Calculated results with some random noise added

crystal & case & method & transition level below conduction band (+2/+1) [eV] \\
\hline
ferroelectric orthorhombic HfO2 & F on O's site next to Ti on Hf's site & approximate HSE06 & 5.6 \\